Task: estimate the ML-r2SCAN result for melt-quenched amorphous (SiO2)0.779(SrO)0.168(Al2O3)0.053 (remark: a learned potential made the glass).
Answer: static relative permittivity ε_r 5.8

Task: estimate the ML-r2SCAN result for amorphous Zr59Si41 oxynitride with 42% N (remark: a learned potential made the glass).
Answer: static relative permittivity ε_r 18

Q: What does ML-r2SCAN give for melt-quenched amorphous (HfO2)0.71(Y2O3)0.213(Al2O3)0.077 (remark: a learned potential made the glass)?
A: The static relative permittivity ε_r is 18.

Task: estimate the ML-r2SCAN result for melt-quenched amorphous Ge29Sb20S51 (remark: a learned potential made the glass).
Answer: static relative permittivity ε_r 17

Task: estimate the ML-r2SCAN result for melt-quenched amorphous W24Si43O5H28 (density 1.978 g/cm³) (remark: a learned potential made the glass).
Answer: static relative permittivity ε_r 12

Task: estimate the ML-r2SCAN result for melt-quenched amorphous (WO3)0.719(HfO2)0.24(Sc2O3)0.042 (remark: a learned potential made the glass).
Answer: static relative permittivity ε_r 11

Q: What does ML-r2SCAN give for melt-quenched amorphous (Al2O3)0.546(SiO2)0.319(Y2O3)0.134 (remark: a learned potential made the glass)?
A: The static relative permittivity ε_r is 9.

Q: What does ML-r2SCAN give for amorphous Zr32Si30La29Al9 oxide (remark: a learned potential made the glass)?
A: The static relative permittivity ε_r is 16.

Task: estimate the ML-r2SCAN result for melt-quenched amorphous (WO3)0.7(ZnO)0.2(HfO2)0.1 (remark: a learned potential made the glass).
Answer: static relative permittivity ε_r 11

Q: What does ML-r2SCAN give for melt-quenched amorphous (ZrO2)0.447(HfO2)0.376(Ta2O5)0.094(Al2O3)0.082 (remark: a learned potential made the glass)?
A: The static relative permittivity ε_r is 19.

Task: estimate the ML-r2SCAN result for amorphous Fe47Nb32Ti21 oxide (remark: a learned potential made the glass).
Answer: static relative permittivity ε_r 22

Task: estimate the ML-r2SCAN result for melt-quenched amorphous Si0.71Hf0.29O0.979N0.68 (remark: a learned potential made the glass).
Answer: static relative permittivity ε_r 10

Task: estimate the ML-r2SCAN result for amorphous W63N37 at 2.301 g/cm³ (remark: a learned potential made the glass).
Answer: static relative permittivity ε_r 17

Task: estimate the ML-r2SCAN result for melt-quenched amorphous (B2O3)0.408(Ga2O3)0.258(BaO)0.333 (remark: a learned potential made the glass).
Answer: static relative permittivity ε_r 8

Task: estimate the ML-r2SCAN result for melt-quenched amorphous (Al2O3)0.757(Ta2O5)0.112(SiO2)0.131 (remark: a learned potential made the glass).
Answer: static relative permittivity ε_r 9

Q: What does ML-r2SCAN give for melt-quenched amorphous Sb32Te20Se43S5 (remark: a learned potential made the glass)?
A: The static relative permittivity ε_r is 33.

Task: estimate the ML-r2SCAN result for melt-quenched amorphous (SiO2)0.624(Al2O3)0.274(MgO)0.102 (remark: a learned potential made the glass).
Answer: static relative permittivity ε_r 5.9

Q: What does ML-r2SCAN give for melt-quenched amorphous (SiO2)0.73(MgO)0.2(HfO2)0.07 (remark: a learned potential made the glass)?
A: The static relative permittivity ε_r is 5.6.

Task: estimate the ML-r2SCAN result for melt-quenched amorphous Mg44Sb17Te39 (remark: a learned potential made the glass).
Answer: static relative permittivity ε_r 17

Q: What does ML-r2SCAN give for melt-quenched amorphous W0.74La0.19Zr0.07O0.338N1.538 (remark: a learned potential made the glass)?
A: The static relative permittivity ε_r is 22.

Q: What does ML-r2SCAN give for melt-quenched amorphous (HfO2)0.553(Al2O3)0.258(ZrO2)0.113(TiO2)0.075 (remark: a learned potential made the glass)?
A: The static relative permittivity ε_r is 16.

Task: estimate the ML-r2SCAN result for amorphous Al63B37 oxide (remark: a learned potential made the glass).
Answer: static relative permittivity ε_r 6.6

Q: What does ML-r2SCAN give for melt-quenched amorphous Ge24Sb27Se49 (remark: a learned potential made the glass)?
A: The static relative permittivity ε_r is 23.

Q: What does ML-r2SCAN give for amorphous Ga56Zr18H13N13 at 2.408 g/cm³ (remark: a learned potential made the glass)?
A: The static relative permittivity ε_r is 18.